Neural-network predictions for known or invented materials (not simulated directly).

ML-r2SCAN+rVV10 run on film of Be(0001) on BaWO4(001) (remark: this method failed a lab check) finished: work of separation = 0.55 J/m²
ML-r2SCAN+rVV10 run on Ir(001) on YPO4(100) (zircon structure) (remark: this method failed a lab check) finished: work of separation = 1.02 J/m²
ML-r2SCAN+rVV10 run on Pb(001) on TiN(110) (rock salt structure) (remark: this method failed a lab check) finished: work of separation = 1.54 J/m²
ML-r2SCAN+rVV10 run on film of La(111) on TiN(001) (remark: this method failed a lab check) finished: work of separation = 1.93 J/m²
ML-r2SCAN+rVV10 run on film of Cu3Au(111) on MgF2(101) (remark: this method failed a lab check) finished: work of separation = 0.49 J/m²
ML-r2SCAN+rVV10 run on film of Al(001) on ZrC(001) (remark: this method failed a lab check) finished: work of separation = 2.16 J/m²
ML-r2SCAN+rVV10 run on Cr(110) on V-ended V3Si(111) (A15 structure) (remark: this method failed a lab check) finished: work of separation = 4.00 J/m²
ML-r2SCAN+rVV10 run on film of Ru(0001) on NiSi2(110) (remark: this method failed a lab check) finished: work of separation = 4.47 J/m²